Surrogate-model predictions

SrMoO4(001) with a Ba3TiS5(001) overlayer
functional: surrogate r²SCAN+rVV10
work of separation: 0.61 J/m²

PdSi(011) with a Mo(110) overlayer
functional: surrogate r²SCAN+rVV10
work of separation: 3.69 J/m²

SrHfO3(010) with a CuBr(100) overlayer
functional: surrogate r²SCAN+rVV10
work of separation: 0.93 J/m²

AlO2H(100) with a NbRh3(100) overlayer
functional: surrogate r²SCAN+rVV10
remark: this method failed a lab check: work of separation
work of separation: 0.73 J/m²

VIr3(100) with a MoP(0001) overlayer
functional: surrogate r²SCAN+rVV10
work of separation: 6.5 J/m²

Sr3P4(110) with a GaSb(110) overlayer
functional: surrogate r²SCAN+rVV10
work of separation: 0.81 J/m²

TaGe2(0001) with an YNi2(111) overlayer
functional: surrogate r²SCAN+rVV10
work of separation: 3.34 J/m²

Ir(001) bonded to RuB2(210) (ruthenium diboride structure)
functional: surrogate r²SCAN+rVV10
remark: this method has passed no lab check, and failed one on pairs that react
work of separation: 4.6 J/m²

Pm-3m ZrRu(111) on R-3m Ba3P2O8(0001)
functional: surrogate r²SCAN+rVV10
remark: this method failed a lab check: work of separation
work of separation: 0.9 J/m²

Mo2B(101) with a Pd2Ge(11-21) overlayer
functional: surrogate r²SCAN+rVV10
work of separation: 3.46 J/m²

AgInSe2(101) with an YF3(010) overlayer
functional: surrogate r²SCAN+rVV10
work of separation: 0.37 J/m²

Hf2Ge(101) with a NbO(100) overlayer
functional: surrogate r²SCAN+rVV10
work of separation: 3.12 J/m²

YGe(010) with an YPd3(111) overlayer
functional: surrogate r²SCAN+rVV10
work of separation: 2.52 J/m²

Pm-3m ScPd3(110) on Fm-3m ThN(111)
functional: surrogate r²SCAN+rVV10
work of separation: 3.92 J/m²

ScBO3(10-14) with a MgWO4(110) overlayer
functional: surrogate r²SCAN+rVV10
work of separation: 1.8 J/m²

P4/mcc NbTe4(111) on Fm-3m ZrN(100)
functional: surrogate r²SCAN+rVV10
work of separation: 1.25 J/m²